Machine-learning estimates, not calculations

surrogate r²SCAN+rVV10 run on film of cubic NiMnSb(100) on rutile IrO₂(100) finished: work of separation = 3.36 J/m²
surrogate r²SCAN+rVV10 run on film of SnSe(010) (Cmcm) on spinel ZnCr₂O₄(100) finished: work of separation = 1.03 J/m²
surrogate r²SCAN+rVV10 run on Fm-3m TiN(100) on Im-3m Ir3Ge7(100) finished: work of separation = 1.44 J/m²
surrogate r²SCAN+rVV10 run on Fm-3m Pd(111) on I4/mcm Ni2B(211) finished: work of separation = 4.27 J/m²